# Learned estimates of DFT results for real and hypothetical materials

[ML-r2SCAN] Ag16Mg7SnHf8O32 (space group P63): magnetic moment per atom = 0.000 μ_B/atom